Properties predicted by machine learning for materials that may not exist (not simulated directly).

rhombohedral BaK$_{2}$O$_{2}$ (space group R$\bar{3}$m), (0001) surface plane by ML-r2SCAN+rVV10 => ionization potential 1.40 eV
tetragonal Mn$_{2}$IClF$_{2}$ (space group P4/nmm), (001) surface plane by ML-r2SCAN+rVV10 => ionization potential 6.39 eV
monoclinic ZrHfS$_{6}$ (space group Pm), (11$\bar{1}$) surface plane by ML-r2SCAN => ionization potential 6.01 eV
TlLu(CO3)2 (space group C2/c), (110) surface by ML-r2SCAN => ionization potential 6.78 eV
tetragonal MgRb$_{2}$SiS$_{4}$ (space group I$\bar{4}$), (100) surface plane by ML-r2SCAN => ionization potential 5.79 eV
rhombohedral Be$_{2}$NaP$_{4}$ (space group R3), (02$\bar{2}$1) surface plane by ML-r2SCAN => ionization potential 4.39 eV
Na2AgAlAs2 (space group P63), (10-10) surface by ML-r2SCAN => ionization potential 3.30 eV
VAsO4 (space group P213), (110) surface by ML-r2SCAN+rVV10 => ionization potential 7.76 eV